Estimates, from a fitted model

# ML-estimated incompressibility [GPa]; ML-estimated Debye temperature θ_D [K]; ML-estimated formation enthalpy [eV/atom]; ML-estimated room-temperature thermal conductivity [W/(m K)]; ML-estimated Young modulus [GPa]
Co1.25Ge0.95Sn0.05 | 160, 394, -0.20, 8.2, 200
NdFeAsO0.86F0.14 | 100, 315, -1.94, 2.95, 120
cesium zinc aluminum fluoride (CsZnAlF6) | 46, 323, -3.36, 1.84, 68
indium oxide (In6O) | 40, 156, -0.34, 8.1, 43
calcium disulfide (CaS2) | 62, 377, -1.64, 3.46, 80
TaSiSe | 61, 287, -0.74, 14.3, 120
Mo6Y | 200, 367, 0.02, 39.6, 210
Eu2Zn2GeO7 | 140, 395, -2.59, 4.05, 140